# Values estimated by a neural network

ML-HSE06 run on CuGaSnAsS3 (C2/m) finished: estimated E_gap = 0.00 eV
ML-r2SCAN+rVV10 run on Cu2Hg3Pb9S16Sr3 (C2/c) finished: me* = 0.39 m_e
ML-r2SCAN run on AlAu3CaIn (C2/c) finished: bulk modulus K = 84 GPa
ML-r2SCAN+rVV10 run on LuBe2(BO3)2(OH) (P1) finished: estimated E_gap = 5.74 eV
ML-r2SCAN+rVV10 run on AsLa5S5 (C2/m) finished: plasma frequency ωp = 3.22 eV
ML-r2SCAN run on SrGa3(BO3)4 (P21/m), neutral O vacancy, O-rich finished: E_f = 0.11 eV
an ML model of a dielectric-dependent hybrid + spin-orbit coupling run on interface of β-Al0.75Ga1.25O3 with β-Al1.5In0.5O3 grown on β-Al0.5In0.25Ga1.25O3(010) (remark: this method failed a lab check) finished: band offset VBM(β-Al0.75Ga1.25O3) − VBM(β-Al1.5In0.5O3) = 0.28 eV
ML-r2SCAN run on amorphous Hf-Nb-Y-Si-O (cation ratio Hf:Nb:Y:Si = 62:20:14:4) (remark: a learned potential made the glass) finished: total dielectric constant (electronic + ionic) = 19.4
ML-r2SCAN run on AcBi15La7Pt15 (C2/m) finished: formation energy = -0.82 eV atom⁻¹
ML-r2SCAN+rVV10 run on monolayer MoSi2N4 on NiSi2(110) finished: unrelaxed work of separation W_sep = 0.34 J/m^2
an ML model of a dielectric-dependent hybrid + spin-orbit coupling run on interface of K0.5Na0.5TaO3 with Sr0.5Pb0.5Hf0.25Ti0.75O3 grown on Ba0.5Sr0.5TiO3(001) (remark: this method failed a lab check) finished: band offset CBM(Sr0.5Pb0.5Hf0.25Ti0.75O3) − CBM(K0.5Na0.5TaO3) = -0.12 eV
ML-r2SCAN run on ordered In0.2Ga0.8Sb (I-4) finished: clamped-ion permittivity ε∞ computed with the r2SCAN functional = 15.7